Estimates, from a fitted model

Columns: ML-estimated shear modulus [GPa]; ML-estimated maximum zone-centre phonon frequency [cm^-1]; ML-estimated formation enthalpy per atom [eV/atom]; ML-estimated bulk modulus [GPa]; ML-estimated coefficient of linear thermal expansion [10⁻⁶/K]
Zr2.2Ni2Sn0.8 | 63 265 -0.62 147 10
KCaF3 | 28 376 -3.7 50 22
CaFe(SnO3)2 [C2/c] | 64 714 -2.2 153 9
Fe2WO5 | 48 848 -1.9 138 9
BaP3 | 24 462 -0.79 40.2 12
Zr0.88Cd0.12O2 | 78 745 -3.6 181 7.6
Al0.8Co6.26Fe0.06W0.88 [Pm-3m] | 100 303 -0.10 209 11
AlP0.05Sb0.95 | 32 364 -0.28 58 4.4
BaCu2SiS4 | 30 520 -1.1 70 12
La2SrGa2O7 | 74 709 -3.1 143 11
Mn2ScC | 80 608 -0.42 134 11
PAsFe2O8 [P42/mnm] | 43 1131 -1.9 92 7.2
Ga2(CuSn)3 | 33 209 -0.07 80 18
CrYMo | 39 296 0.05 120 8
TiCrGaF10 | 31 761 -3.1 37.3 13
H6Te | 3.9 2624 0.27 5.4 31
Al8Cd6Ge3C6 | 59 621 -0.06 105 10
Cd2C2Br | 17 1314 0.13 39.6 19
Rb3Na4InO5 | 21 493 -1.6 43.8 23
Ti5.7Ni0.3Ge5 | 90 366 -0.71 141 11
Sm2Mg3Ge3O12 | 62 839 -2.9 125 8
Ni2Nb | 78 248 -0.23 202 10
Sr0.92Ni4Sb3.9Sn8.1 | 40 205 -0.31 83 14
Ga2.65Pt1.35 | 24 177 -0.59 135 11